Neural-network predictions for known or invented materials

Task: estimate the ML-DFT (r2SCAN) result for cubic BiPtS in P2<sub>1</sub>3, #198.
Answer: ε″(633 nm) 15.6

Q: What does ML-HSE06+SOC give for the interface of ZnSeTe (Te fraction 0.375) with AlSb, coherently strained to (110)-oriented InP?
A: The predicted E<sub>g</sub>(ZnSe<sub>0.625</sub>Te<sub>0.375</sub>) is 1.76 eV.